crystal; symmetry; theory; effective mass of the hole polaron [mₑ]
Al₅Cd₂CuSe₅S₅; C2/c, no. 15; ML-r²SCAN; 3.59
AgAlGeSe₄; Pmmm, no. 47; ML-r2SCAN+rVV10 and r2SCAN; 0.92
Ac₄N₂S₃; Pnnm, no. 58; ML-r²SCAN; 2.17
Bi₂Te₃ (bismuth telluride); Fmm2, no. 42; ML-r2SCAN+rVV10 and r2SCAN; 0.235
Ga₄Se₃; Pnnm, no. 58; ML-r2SCAN+rVV10 and r2SCAN; 0.41
BaTa₂O₆ (barium metatantalate); C2/m, no. 12; ML-r²SCAN; 5.1
ZnSiAsP; R3̄m, no. 166; ML-r²SCAN; 0.39
Sc₃PO₇; C222₁, no. 20; ML-r²SCAN; 4.0
Be₃Al₂C₃; R3m, no. 160; ML-r²SCAN; 0.92
Y₂Te₃ (yttrium(III) telluride); R3̄, no. 148; ML-r2SCAN+rVV10 and r2SCAN; 0.45
C₉H₁₄O₂; P2₁, no. 4; ML-r²SCAN; 12.4
CrAu₂C₂N; Cmc2₁, no. 36; ML-r²SCAN; 1.32
Sr₂InTaO₆; C2/m, no. 12; ML-r²SCAN; 6.6
Mg4Se3O; Pmn21; ML-r2SCAN+rVV10 and r2SCAN; 2.10
In₂AgSbO₆; C2/m, no. 12; ML-r²SCAN; 7.1
Ba₂As₃; P2₁/c, no. 14; ML-r2SCAN+rVV10 and r2SCAN; 1.22
LuBiO₄; P2/c, no. 13; ML-r²SCAN; 7.0
CaNa₂S₂; P3̄m1, no. 164; ML-r²SCAN; 2.42
C8H20N6NiS2; P-1; ML-r2SCAN+rVV10 and r2SCAN; 11.2
Ba₄TeW₃O₁₆; P2/m, no. 10; ML-r²SCAN; 15.4
CaSO4; P3121; ML-r²SCAN; 18.0
La₂Se₂O; Cmc2₁, no. 36; ML-r2SCAN+rVV10 and r2SCAN; 1.56
LiNa₃O₂; Ibam, no. 72; ML-r²SCAN; 12.4
YCuZnAs₂; P3m1, no. 156; ML-r²SCAN; 0.279
In₃ScP₄; P4̄3m, no. 215; ML-r²SCAN; 0.89
ZnGa₂SnN₄; I4̄2m, no. 121; ML-r²SCAN; 1.01
RaSrCa2S4; Imma; ML-r2SCAN+rVV10 and r2SCAN; 1.27
Y(OH)3; P63/m; ML-r²SCAN; 4.6
ScGaS₃; Cmc2₁, no. 36; ML-r2SCAN+rVV10 and r2SCAN; 1.13
In₃AlP₄; P4̄3m, no. 215; ML-r²SCAN; 0.61
HoLaS₃; Pnma, no. 62; ML-r²SCAN; 1.04
BaRh2(SeO3)4; P2/m; ML-r²SCAN; 8.0